Estimated by a model fitted to DFT

cubic LaNi2(100)/hexagonal BaAg5(11-21) junction
functional: surrogate r2SCAN+rVV10
W_sep: 2 J m⁻²

cubic La(100)/hexagonal Hf(10-10) junction
functional: surrogate r2SCAN+rVV10
W_sep: 2.6 J m⁻²

I41/amd Mo2N(001) on P-4m2 InGaAs2(100) [zincblende (110)]
functional: surrogate r2SCAN+rVV10
remark: this method failed a lab check: work of separation
W_sep: 1.8 J m⁻²

interface between Sc(0001) and CrB-type NbB(111)
functional: surrogate r2SCAN+rVV10
remark: this method has passed no lab check, and failed one on pairs that react
W_sep: 4 J m⁻²

P63/mmc Mg(0001) on I4/mmm MoSi2(101)
functional: surrogate r2SCAN+rVV10
W_sep: 2.2 J m⁻²

rhombohedral Sr3P2O8(0001)/trigonal CaMg2Sb2(0001) junction
functional: surrogate r2SCAN+rVV10
W_sep: 0.8 J m⁻²

P6/mmm ScB2(10-11) on I41/amd Mo2N(001)
functional: surrogate r2SCAN+rVV10
W_sep: 3.5 J m⁻²

P6/mmm LaGa2(10-11) on Pnma GaO2H(100)
functional: surrogate r2SCAN+rVV10
remark: this method failed a lab check: work of separation
W_sep: 0.8 J m⁻²